We used a machine-learned model to estimate what the named method would give for every value below; these are not calculations or measurements. Some random noise has been added.

The estimated HSE06 prediction for the neutral-pair binding energy of the O interstitial next to one La atom in place of a host Zn atom in ZnS (F-43m) is 3.1 eV.
Modelling the Ti_In substitutional defect in the first coordination shell of a vacancy on the In sublattice in bixbyite In2O3 (remark: all defects neutral) with estimated HSE06, one finds that the defect-defect binding energy is 2.68 eV.
According to estimated HSE06, the binding energy (drop in energy from two distant neutral defects to one neutral pair) for ZrSiO4 (I41/amd) containing a single Ni atom replacing Zr and the Al_Si substitutional defect as nearest neighbours equals about 0.5 eV.
The entry for Bi occupying one N site in the first coordination shell of P occupying one N site in BN (P63/mmc) records the estimated HSE06 neutral-state binding energy as 0.79 eV.
Within estimated HSE06, the binding energy for the first-neighbour pair formed by Bi occupying one O site and substitutional C on the Ge site in GeO2 (P42/mnm) (remark: all defects neutral) comes to 3.07 eV.
The estimated HSE06 data give the defect-defect binding energy for an added Mn atom on top of the layer in the first coordination shell of an extra F atom on the monolayer in monolayer MoSe2 (remark: all defects neutral) as 2.4 eV.
If you need the pairwise binding energy for the Ba-on-Sn substitution adjacent to an empty O lattice site in litharge-type SnO (remark: all defects neutral), estimated HSE06 gives 1.2 eV.
For reference, the estimated HSE06 neutral-pair binding energy for fluorite CeO2 containing a single La atom replacing Ce and the Fe interstitial as nearest neighbours is 1.2 eV.
For the neutral complex binding energy for the Y_Ga substitutional defect and Co occupying one Ga site in adjacent positions in the zinc-blende GaP lattice, the estimated HSE06 value is about 0.7 eV.
